Learned estimates of DFT results for materials that may not exist

When Rh(001) on SiC(11−20) (4H structure) is calculated with ML-r²SCAN+rVV10 with HSE06 band edges, the electron barrier is 1.79 eV.